Approximate values: calculated results with some random noise added.

This section concerns the N_Se-N_Se complex in 2H-Se2W, whose binding energy (positive if they attract) (N_Se(0) + N_Se(0) → N_Se–N_Se(0)) in approximate r²SCAN is about 0.34 eV.
Next is K on Sn's site next to Y on Sn's site in alpha-SnO (P4/nmm), where approximate HSE puts the binding energy (positive if they attract) (Fermi level at mid-gap) at 0.24 eV.
Q: What is the approximate r²SCAN binding energy (positive if they attract) (Te_As(+1) + v_Al(-1) → Te_As–v_Al(0)) for Te on As's site next to a vacancy of Al in zinc-blende AlAs (F-43m) (remark: v_Al can rearrange into a lower defect)? A: about 1.25 eV.
With the approximate PBE0 functional, the binding energy (positive if they attract) (Hf_Si(0) + N_O(-1) → Hf_Si–N_O(-1)) for the Hf_Si-N_O complex in α-quartz O2Si (P3_221, No. 154) works out to about -0.27 eV.
This section concerns the P_Si-V_O complex in zircon (O4SiZr), whose binding energy (positive if they attract) (P_Si(-1) + v_O(0) → P_Si–v_O(-1)) in approximate r²SCAN is 1.21 eV.
Within the approximate HSE approximation, the binding energy (positive if they attract) (C_Si(-2) + C_Si(0) → C_Si–C_Si(-2)) for the C_Si-C_Si complex in beta-N4Si3 takes the value about 2.2 eV.
Entry for the C_O-Ti_In complex in bixbyite In2O3 (Ia-3, No. 206): approximate HSE binding energy (positive if they attract) (C_O(+2) + Ti_In(+1) + e⁻ → C_O–Ti_In(+2)) = 0.40 eV.
